Rough figures, taken from calculations and perturbed at random

monoclinic HfO2, complex of a Nb_Hf substitution and a hydrogen atom at an interstitial site by approximate HSE06 -> transition level above valence band (+2/+1) 3.93 eV
monoclinic ZrO2 in P21/c, complex of the V_O defect and substitutional Si on the Zr site at nearest-neighbour separation by approximate HSE06 -> ε(+2/0) referenced to the valence band edge 3.8 eV
4H-SiC, Cl_C-P_C complex by approximate HSE06 (remark: Cl_C–P_C(+4) may not be converged) -> energy of the +4/+3 transition above the valence band top 1.27 eV